Estimated by a model fitted to DFT

CdO(100) (Fm-3m) on GeS(001) (Pnma) by ML-predicted r2SCAN+rVV10 -> ideal work of separation 0.76 J/m2